Estimated by a model fitted to DFT

[surrogate r2SCAN+rVV10] Pm-3m LiTl(110)/Pnma LaYO3(001) (remark: this method failed a lab check: work of separation): work of separation = 1.2 J/m²
[surrogate r2SCAN+rVV10] Fm-3m NiSi2(111)/P-3m1 SnSe2(0001) (remark: this method failed a lab check: work of separation): work of separation = 0.9 J/m²
[surrogate r2SCAN+rVV10] Pm-3m YbHg(111) on R-3c NdAlO3(0001) (remark: this method failed a lab check: work of separation): work of separation = 1.6 J/m²
[surrogate r2SCAN+rVV10] P6/mmm SrPd5(0001)/Pm-3m NdCd(110): work of separation = 3.6 J/m²
[surrogate r2SCAN+rVV10] P21 Te2O5(001)/Fm-3m Na2Te(110): work of separation = 0.8 J/m²
[surrogate r2SCAN+rVV10] Pm-3m RuAl(110)/F-43m InAs(100) (remark: this method failed a lab check: work of separation): work of separation = 2.4 J/m²
[surrogate r2SCAN+rVV10] P4/mmm MnPt(001)/Cmcm LaRh(010): work of separation = 2.9 J/m²
[surrogate r2SCAN+rVV10] I4/mcm Mo2B(101)/R-3m CuRhO2(10-14) (remark: this method failed a lab check: work of separation): work of separation = 3.6 J/m²
[surrogate r2SCAN+rVV10] I4/mmm TiGa3(001)/Pnma CuSbS2(001) (remark: this method failed a lab check: work of separation): work of separation = 1.5 J/m²
[surrogate r2SCAN+rVV10] Fm-3m Au(111)/Fd-3m Bi2Ru2O7(110): work of separation = 1.3 J/m²
[surrogate r2SCAN+rVV10] I4/mcm Co2B(110)/F-43m InP(111)B (remark: this method failed a lab check: work of separation): work of separation = 3.5 J/m²
[surrogate r2SCAN+rVV10] Cu(001) deposited on TiC(001) (remark: this method has passed no lab check, and failed one on pairs that react): work of separation = 2.4 J/m²
[surrogate r2SCAN+rVV10] R-3m Bi(01-15) on Fm-3m NbC(100): work of separation = 0.8 J/m²
[surrogate r2SCAN+rVV10] Pm-3m YPt3(110)/I-42d CuInS2(110) (remark: this method failed a lab check: work of separation): work of separation = 2.4 J/m²
[surrogate r2SCAN+rVV10] Pnma TiB(101) on F-43m BeSe(111)A (remark: this method failed a lab check: work of separation): work of separation = 2.5 J/m²
[surrogate r2SCAN+rVV10] Cu3Au(111) on LaInO3(010) (orthorhombic perovskite structure) (remark: this method failed a lab check: a work of adhesion's change between two substrates): work of separation = 1.9 J/m²